Estimates for ideal, clean interfaces

Calculations on triclinic HfZrO4 (001) [baddeleyite (001)] with a hexagonal NbB2 (11-20) overlayer with ML-predicted r2SCAN+rVV10 (remark: this method failed a lab check: work of separation) yield a work of separation of 1.81 J/m².
With ML-predicted r2SCAN+rVV10, we obtain for tetragonal Ba2ZrO4 (001) with an orthorhombic LaAsTe (101) overlayer a work of separation of 0.85 J/m².
Calculations on β-Lu2Si2O7 (110) with an orthorhombic Co2Si (100) overlayer with ML-predicted r2SCAN+rVV10 (remark: this method failed a lab check: work of separation) yield a work of separation of 1.69 J/m².
With ML-predicted r2SCAN+rVV10, we obtain for orthorhombic V2B3 (010) with a cubic NbO (100) overlayer a work of separation of 6.79 J/m².